Within ML-r2SCAN+rVV10, ML ZrSe3 on a TiN(100) electrode is found to have an ideal work of separation (unrelaxed) of 1.37 J/m2. ML MoS2 on a TiSe2 electrode was studied in ML-r2SCAN+rVV10, where its ideal work of separation (unrelaxed) equals 0.28 J/m2. Within ML-r2SCAN+rVV10, ML BiOI on a MoSi2(110) electrode is found to have an ideal work of separation (unrelaxed) of 0.59 J/m2. Within ML-r2SCAN+rVV10, ML GeS on a ZrC(100) electrode is found to have an ideal work of separation (unrelaxed) of 1.03 J/m2. ML ZrNCl on a HfSiS electrode was studied in ML-r2SCAN+rVV10, where its ideal work of separation (unrelaxed) equals 0.24 J/m2. Within ML-r2SCAN+rVV10, ML ZrS3 on a Zn(10-10) electrode is found to have an ideal work of separation (unrelaxed) of 0.38 J/m2. ML WS2 on a Cd(0001) electrode was studied in ML-r2SCAN+rVV10, where its ideal work of separation (unrelaxed) equals 0.44 J/m2. Within ML-r2SCAN+rVV10, ML BiOI on a TiSe2 electrode is found to have an ideal work of separation (unrelaxed) of 0.24 J/m2. ML PtS2 on a Ta(100) electrode was studied in ML-r2SCAN+rVV10, where its ideal work of separation (unrelaxed) equals 6.50 J/m2. ML GeS on an In(001) electrode was studied in ML-r2SCAN+rVV10, where its ideal work of separation (unrelaxed) equals 0.46 J/m2. Within ML-r2SCAN+rVV10, ML ZrSe2 on an Ir(111) electrode is found to have an ideal work of separation (unrelaxed) of 1.40 J/m2. ML MoSSe (S side down) on an Au(111) electrode was studied in ML-r2SCAN+rVV10, where its ideal work of separation (unrelaxed) equals 0.64 J/m2. ML α-In2Se3 (tetrahedral In down) on a Pb(100) electrode was studied in ML-r2SCAN+rVV10, where its ideal work of separation (unrelaxed) equals 0.28 J/m2. ML HfS2 on a Ta(111) electrode was studied in ML-r2SCAN+rVV10, where its ideal work of separation (unrelaxed) equals 2.43 J/m2. Within ML-r2SCAN+rVV10, ML ZrS3 on a Pd(111) electrode is found to have an ideal work of separation (unrelaxed) of 1.81 J/m2. Within ML-r2SCAN+rVV10, ML WSSe (Se side down) on a RhTe2 electrode is found to have an ideal work of separation (unrelaxed) of 0.31 J/m2.